Machine-learning estimates, not calculations

{"compound": "monoclinic HfO2", "system": "cobalt at an interstitial site next to fluorine replacing oxygen (Co_i–F_O)", "method": "ML-predicted HSE06", "binding energy (positive if they attract) (F_O(-1) + Co_i(-1) → F_O–Co_i(-2)) [eV]": 0.86}
{"compound": "rocksalt TiC", "space_group": "Fm-3m", "system": "titanium-vacancy-assisted migration of titanium-site palladium", "method": "surrogate r²SCAN", "migration barrier [eV]": 4.92}